# A fitted model's guesses for real and hypothetical materials

With ML-DFT (r2SCAN), we obtain for RePa5O28S4 (P-1) a bulk modulus of 32.6 GPa. Calculations on ZrO2 covered by GaY with ML-DFT (r2SCAN) (remark: a learned potential made the glass) yield a unrelaxed work of separation of 3.56 J/m².